Surrogate-model predictions

According to ML-predicted HSE06, a hafnium-for-indium substitution next to a rhenium-for-indium substitution in bixbyite diindium trioxide in Ia-3 has a complex binding energy (positive = bound) for Hf_In• + Re_In••• -> (Hf_In-Re_In)•••• of -0.93 eV.
According to surrogate HSE06, F on O's site next to interstitial Be in monoclinic HfO2 in P21/c has a complex binding energy (positive = bound) for Fermi level at the host's own trapped hole's level of -0.45 eV.